The numbers that follow are not calculations or measurements: all are machine-learned estimates of what the specified method would give. Some random noise has been added.

For the pair binding energy for neutral pair from neutral constituents (positive if bound) of the beryllium–silicon complex (Be_Ti–Si_O) in anatase titanium(IV) oxide, ML-estimated HSE06 yields about 3.3 eV.
The ML-estimated HSE06 value of the pair binding energy (> 0 is attractive) for neutral defects for a defect pair of a substitutional yttrium impurity at the silicon site and a substitutional palladium impurity at the silicon site (Y_Si–Pd_Si) in zincblende SiGe (F-43m, #216, atomically ordered alloy) is about 1.2 eV.
When S at an interstitial site at the interface that Ge(001) forms with Re (hcp) (remark: an idealized interface) is treated with ML-estimated r²SCAN, the segregation energy (minimum dopant energy over interface sites minus its energy within the semiconductor) is about -2.3 eV.
This section concerns the RuAl(110)/α-MoB-structured MoB(112) interface with 0.25 ML of Cr (remark: not checked against measurements), whose work of adhesion (energy per area to part the interface into relaxed surfaces, leaving the impurity where the energy is lower) in ML-estimated r²SCAN is 3.6 J/m2.
Result for the complex formed when an extra Pd atom between lattice sites joins a complex of one vacancy and four As on adjoining lattice sites in germanium, ML-estimated HSE06 level, interstitial trapping energy (energy before capture minus energy after, neutral charge states throughout): 2.31 eV.
For a vacant site bordered by one B and two As in substitutional positions in elemental silicon (Si), the ML-estimated HSE06 cluster binding energy (isolated neutral vacancy and dopants minus the neutral cluster) is 4.1 eV.
Q: What is the ML-estimated r2SCAN+rVV10 interfacial work of separation (both surfaces relaxed, impurity retained by the one that binds it more strongly) for Pt(111) bonded to TiO₂(110) (rutile type) with 9.1e14 atoms/cm² of F in between (remark: this method failed a lab check: a work of adhesion's change between two substrates)? A: about 1.2 J/m2.
The value we adopt for the ML-estimated HSE06 binding energy E$_{b}$ for neutral pair from neutral constituents (positive = bound) of Be on Zn's site next to interstitial O in ZnTe (F-43m) is 1.3 eV.
System: B on In's site next to Te on P's site in zinc-blende InP (F-43m); functional: ML-estimated HSE06; binding energy (positive if they attract) (between neutral defects): about 0.76 eV.
With ML-estimated r2SCAN+rVV10, the work of adhesion (energy per area to part the interface into relaxed surfaces, leaving the impurity where the energy is lower) for Re(0001) on monoclinic tungsten trioxide-structured WO₃(010) with an amount of Cl equivalent to 0.18 ML trapped beneath the film (remark: this method failed a lab check: a work of adhesion's change between two substrates) is 0.6 J/m2.
For a system consisting of As on O's site next to interstitial B in α-Al2O3 (R-3c), the ML-estimated HSE06 binding energy (positive if they attract) (between neutral defects) is 7.00 eV.
